ML estimates for materials that may not exist (not first-principles results):

Q: What does ML-r²SCAN give for Sc7BiSb5 in Cmcm, no. 63?
A: The max. plasma freq. is 2.12 eV.

Task: estimate the ML-r²SCAN result for Ca2Al7Zn3CuSi in P1, no. 1.
Answer: density 3.61 g/cm^3

Q: What does ML-r²SCAN+rVV10 give for SnTe3 in C2/m?
A: The width of the widest forbidden frequency range between phonon bands is 7 cm^-1.

Q: What does ML-r²SCAN give for Sn4OF6 in P212121?
A: The average energy of the polar longitudinal-optic modes is 36.1 meV.

Task: estimate the ML-r²SCAN+rVV10 result for thallium bismuth telluride in R-3m, no. 166 (T/K = 300).
Answer: lattice component of thermal diffusivity 0.89 mm²/s

Q: What does ML-r²SCAN+SOC give for Tl2La2ZrS6 in P2/c, no. 13?
A: The spin splitting of the conduction band is 0.0 meV.

Task: estimate the ML-r²SCAN+rVV10 with HSE06 band edges result for scandium monosulfide (100)/zinc telluride (110) (remark: this method failed a lab check).
Answer: Schottky barrier Φ_p 1.11 eV

Task: estimate the ML-r²SCAN+rVV10 result for La6Ir3Sn in P21/m.
Answer: absolute spin polarisation at the Fermi level 6.0 %

Task: estimate the ML-r²SCAN result for ordered Ba2.5Ca0.5Ag in Immm, no. 71.
Answer: average interband dielectric loss factor ε″ over the 800–2500 nm band 29.2

Q: What does ML-r²SCAN+rVV10 give for a film of titanium nitride (001) on lithium phosphate (010) (remark: this method failed a lab check)?
A: The work of adhesion W_ad (at most 2γ_metal) is 0.61 J/m^2.

Q: What does ML-r²SCAN give for IrRuSeO3 in P4/mbm, no. 127?
A: The elastic modulus is 177 GPa.

Q: What does ML-r²SCAN give for Ti5PdAl2 in Pm, no. 6?
A: The cohesive energy per atom is 4.74 eV/atom.